Estimates, from a fitted model

Columns: ML-estimated lattice constant a [nm]; ML-estimated thermal conductivity [W/(cm K)]
RbCl₀.₀₇Br₀.₉₃ (Fm3̄m) is 0.759 0.020
Bi2 Nb1 Zr4 (I4/mcm) is 1.000 0.047
Ta2GeNi3 (P63/mmc) is 0.5279 0.071
CaCr₁.₄₈Rh₀.₅₂O₄ (Fd3̄m) is 0.889 0.033
Rh1 Sm1 Sn1 (P6̄2m) is 0.754 0.08
Yb3ScFe12 (Pm-3m) is 0.633 0.13
Nb₁.₁S₀.₆₆Te₁.₃₄ (P3̄m1) is 0.3700 0.052
Cr1 F6 Fe1 K1 (Fd3̄m) is 1.041 0.018
TbSm2ClO4 (P4/mmm) is 0.4044 0.028
Br3 Rb1 Yb1 (Pm3̄m) is 0.5812 0.0079
B1 F5 Tl1 (P4/n) is 0.796 0.013
DyCdCuAs2 (P-3m1) is 0.4217 0.021
Sr5Er2ZrAl2O13 (P63/mmc) is 0.790 0.015
Pt₀.₃₃Co₀.₆₇ (Fm3̄m) is 0.3458 0.79
Cd4 Cu3 Er1 S12 (Pn3̄) is 0.975 0.011
Cr2 Y1 (P6₃/mmc) is 0.6290 0.056
Cl2 Ge1 Y2 (R3̄m) is 0.4054 0.023
B1 Pt3 Tm1 (Pm3̄m) is 0.4083 0.25
Ag₀.₁₅Nb₀.₈₅ (Fm3̄m) is 0.5485 0.23
K3LaF6 (Fm-3m) is 0.858 0.019
As2Te2Se (R-3m) is 0.3922 0.011
Co1 Dy1 N1 O1 (P4/nmm) is 0.3599 0.10
BaNa₀.₉₅K₀.₀₅P (P6̄2m) is 0.843 0.013
SrNb₀.₂₉V₀.₇₁O₃ (Pm3̄m) is 0.4086 0.042